formula, space group, system, method, result
Hf2Si/diamond(100) interface, -, -, ML-r2SCAN meta-GGA, interfacial energy σ 3.58 J/m^2
Mn2VRh4Sb, Pmmn, (100) surface, ML-RPBE, RPBE adsorption energy of O -0.93 eV
Hg4MgS5, I-4, temperature: 300 K, ML-r²SCAN+rVV10, kL (no isotope scattering) 0.44 W m-1 K-1
SB3, P4/mbm, -, ML-HSE06 hybrid DFT, enthalpy of formation -0.18 eV atom⁻¹